Machine-learning estimates, not calculations

Task: estimate the ML-predicted HSE06 result for a nearest-neighbor pair of K replacing an Al atom and C in place of one Al atom in α-Al2O3.
Answer: reaction energy gain for C_Al(+1) + K_Al(-2) → C_Al–K_Al(-1) 2.17 eV

Q: What does ML-HSE06 give for the 1NN complex of a single Ga atom replacing C with a single Cu interstitial in 4H-SiC?
A: The binding energy at E_F = the valence band's top is 0.08 eV.